Estimates, from a fitted model

For each compound: ML-estimated fundamental band gap [eV]; ML-estimated shear modulus [GPa]; ML-estimated room-temperature thermal conductivity [W/(m K)]; ML-estimated enthalpy of formation [eV/at.]; ML-estimated Debye temperature Θ_D [kelvin]
Bi₁.₃₄Sb₀.₆₆Se₂.₇₃S₀.₂₇ (space group No. 62), 0.88, 15.6, 0.52, -0.28, 168
lutetium sesquitelluride (Lu₂Te₃), 1.22, 23.6, 1.87, -1.47, 184
Y₃SiAgSe₇, 2.10, 28.9, 0.80, -1.50, 243
Sb2Se1.28S1.72, 1.41, 15.4, 1.06, -0.27, 192
Cu2Zn0.9Cd0.1SnS4, 1.50, 28.8, 3.68, -0.59, 303
In₀.₂Ga₀.₈P, 2.24, 48.6, 20.0, -0.48, 405
Rb₂As₃O₆, 3.98, 10.0, 1.56, -1.68, 200
TaSN, 1.50, 62, 9.4, -1.15, 326
GdTlZnSe3, 2.00, 19.6, 0.74, -1.26, 177
Ge₀.₃Pb₀.₇O₂, 1.78, 64, 9.2, -1.19, 369
Cr₀.₀₂In₁.₉₈Te₃, 0.95, 11.9, 0.89, -0.45, 154
SmB(NbO4)2, 4.17, 59, 2.32, -3.13, 462
Li₀.₉Zn₀.₀₄Ge₁.₉₆Ga₀.₁N₃ (space group No. 36), 3.76, 90, 16.4, -0.49, 634
Y₀.₉₄Gd₀.₀₆O₀.₇H₁.₆, 2.98, 53, 2.75, -1.80, 455
KBa₀.₀₈Eu₀.₉₂PSe₄, 1.98, 10.5, 0.90, -1.19, 164
CoCu0.8Cd1.2O3, 1.52, 39.7, 3.79, -1.14, 320
Bi₆Co₃IO₁₀, 1.90, 28.9, 1.24, -1.20, 225
MnW0.2Hf0.8O4, 1.91, 90, 3.07, -2.72, 494
Rb₃Bi₁.₉₈Au₀.₀₂Br₉, 2.52, 6.9, 0.279, -1.31, 128
AsS3P3, 2.55, 7.6, 2.23, -0.18, 195
Ba₆O₅S, 3.52, 29.9, 1.63, -2.77, 247
SbHSe, 1.53, 9.6, 1.80, -0.04, 169
InAlCdTe₄, 1.78, 16.1, 1.20, -0.52, 177
Tl₂Ba₂S₅, 2.06, 15.5, 0.71, -1.20, 176
Cu₂In₂GeSe₆ (space group No. 9), 1.26, 20.7, 1.49, -0.47, 216
Ga₀.₈₈In₀.₁₂As₀.₁₃₄Sb₀.₈₆₆, 0.60, 31.9, 5.3, -0.22, 264
In₂S₂Te, 1.98, 12.4, 1.40, -0.64, 179
CeP₂Ag₂, 0.60, 37.2, 2.11, -0.68, 249
PdCl₂O₆, 2.38, 9.0, 3.11, -0.19, 200
LiV₀.₈₁Ta₀.₁₉O₃, 2.99, 31.5, 2.44, -2.53, 432
Ta₃CsS₂O₁₂, 3.94, 39.9, 2.37, -2.39, 316
SrReH9, 3.73, 17.9, 2.23, -0.22, 317